Compound, Space group, Method, Poisson's ratio
Sc2CuGa, Fm-3m, ML-r2SCAN, 0.264